Machine-learning estimates, not calculations

Crystal & Method & Remark & Work of separation [J/m²] \\
\hline
cubic LaZn(111)/full-Heusler Co2FeSi(111) junction & ML-r2SCAN+rVV10 & - & 3.4 \\
hexagonal WN(10-10)/orthorhombic Ni2Si(001) junction & ML-r2SCAN+rVV10 & - & 1.9 \\
orthorhombic PtGe2(010)/cubic Ca(110) junction & ML-r2SCAN+rVV10 & - & 2.6 \\
Fm-3m Cu(110) on P6322 BaAl2O4(0001) & ML-r2SCAN+rVV10 & this method failed a lab check: work of separation & 1.4 \\
Rh(111)/W5Si3(101) stack & ML-r2SCAN+rVV10 & this method has passed no lab check, and failed one on pairs that react & 5.4 \\
tetragonal CuAl2(101)/trigonal Ti2O(10-10) junction & ML-r2SCAN+rVV10 & - & 3.5 \\
Fm-3m RbBr(110) on P3121 GaAsO4(01-12) & ML-r2SCAN+rVV10 & - & 0.7 \\
cubic Ba3SnO(100)/MgCu2-type HfMo2(100) junction & ML-r2SCAN+rVV10 & - & 2.6 \\
C11b TaNi2(110)/cubic YbHg(111) junction & ML-r2SCAN+rVV10 & - & 2.6 \\
orthorhombic RuB2(100)/hexagonal BaAgSb(11-20) junction & ML-r2SCAN+rVV10 & this method failed a lab check: work of separation & 1.7 \\
orthorhombic BaPd(010)/tetragonal KAlF4(102) junction & ML-r2SCAN+rVV10 & this method failed a lab check: work of separation & 0.4 \\
hexagonal NbB2(11-20)/hexagonal ZnO(10-10) junction & ML-r2SCAN+rVV10 & this method failed a lab check: work of separation & 2.5 \\
rhombohedral Sb(0001)/trigonal HfS2(0001) junction & ML-r2SCAN+rVV10 & this method failed a lab check: work of separation & 0.3 \\
D8m W5Si3(110)/trigonal Hf2N2S(0001) junction & ML-r2SCAN+rVV10 & this method failed a lab check: work of separation & 2.3 \\
tetragonal V3B2(110)/hexagonal Zn(0001) junction & ML-r2SCAN+rVV10 & - & 3.5 \\
tetragonal CrO2(110)/β-Zr2N2S(0001) junction & ML-r2SCAN+rVV10 & this method failed a lab check: work of separation & 1.3 \\
body-centered cubic Nb(111)/orthorhombic PtSi(101) junction & ML-r2SCAN+rVV10 & - & 3.9 \\
Co2Si-type Ni2Ge(101)/tetragonal Sn(110) junction & ML-r2SCAN+rVV10 & - & 2.2 \\
cubic AlAs(100)/rhombohedral CuAlO2(01-12) junction & ML-r2SCAN+rVV10 & - & 1.1 \\
face-centered cubic Pt(111)/cubic CdSe(111)A junction & ML-r2SCAN+rVV10 & this method failed a lab check: work of separation & 1.9 \\
face-centered cubic Au(100)/tetragonal NbAs(001) junction & ML-r2SCAN+rVV10 & - & 3.6 \\
MAX-phase Zr2InN(0001)/orthorhombic SrGa2Te4(110) junction & ML-r2SCAN+rVV10 & this method failed a lab check: work of separation & 2.5 \\
cubic NiAl(110)/pyrochlore Lu2Sn2O7(110) junction & ML-r2SCAN+rVV10 & this method failed a lab check: work of separation & 1.5 \\
cubic BaSe(100)/tetragonal BiOF(001) junction & ML-r2SCAN+rVV10 & - & 0.5 \\